Calculated results with some random noise added

4H-SiC, F in place of one C atom paired with a C vacancy | approximate HSE06 | thermodynamic charge transition level (+3/+2) from the valence band 1.48 eV
monoclinic ZrO2 [P21/c], C on O's site next to Sc on Zr's site | approximate HSE06 (remark: C_O–Sc_Zr(+3) has rearranged away from the named sites) | transition level above valence band (+3/+1) 2.7 eV